Estimated by a model fitted to DFT

Fm-3m CaO(100) on P42/mnm MgTa2O6(100) was studied in ML-r2SCAN+rVV10, where its work of separation equals 0.6 J/m². PrMg2(110) deposited on RuAl(100) was studied in ML-r2SCAN+rVV10, where its work of separation equals 4.4 J/m². CaZn2P2(10-11) deposited on Cu2SiS3(010) was studied in ML-r2SCAN+rVV10, where its work of separation equals 0.6 J/m². Within ML-r2SCAN+rVV10, P6/mmm SrAg5(0001) on P63/mmc Hf3Al3C5(0001) is found to have a work of separation of 2.5 J/m². ScPt3(100) deposited on ScSb(100) was studied in ML-r2SCAN+rVV10, where its work of separation equals 3.1 J/m². Within ML-r2SCAN+rVV10, LaCd(111) deposited on RuAl2(101) (remark: this method failed a lab check: work of separation) is found to have a work of separation of 2.2 J/m². P63/m Nb3S4(10-10) on P4/nmm BaHCl(001) was studied in ML-r2SCAN+rVV10 (remark: this method failed a lab check: work of separation), where its work of separation equals 0.6 J/m². Within ML-r2SCAN+rVV10, TaN(11-20) [P-6m2] deposited on ScAlN2(100) [wurtzite (11-20)] (remark: this method failed a lab check: work of separation) is found to have a work of separation of 2.7 J/m². Within ML-r2SCAN+rVV10, MoC(10-11) deposited on Co2AlSi2(01-11) is found to have a work of separation of 3.7 J/m². Pm-3m TmAu(110) on Fm-3m Cu(100) was studied in ML-r2SCAN+rVV10, where its work of separation equals 2.9 J/m². SrGa4(103) deposited on Pd7Se4(010) was studied in ML-r2SCAN+rVV10, where its work of separation equals 2.4 J/m². Pd(100) deposited on Y4C5(010) was studied in ML-r2SCAN+rVV10, where its work of separation equals 3.7 J/m². P-3m1 TiTe2(0001) on R-3m Bi2Te2S(0001) was studied in ML-r2SCAN+rVV10 (remark: this method failed a lab check: work of separation), where its work of separation equals 0.2 J/m². Within ML-r2SCAN+rVV10, Mo(100) deposited on TiRu(111) is found to have a work of separation of 4.9 J/m². hexagonal Co(10-10) deposited on CuSbS2(001) was studied in ML-r2SCAN+rVV10 (remark: this method failed a lab check: work of separation), where its work of separation equals 2 J/m². Within ML-r2SCAN+rVV10, Hf2Si(101) deposited on YSe(100) is found to have a work of separation of 1.9 J/m².